| formula | functional | remark | work of separation W_sep [J/m^2] |
|---|---|---|---|
| orthorhombic W2C(010)/cubic BaSnO3(100) stack | ML-r2SCAN+rVV10 | this method failed a lab check | 3.27 |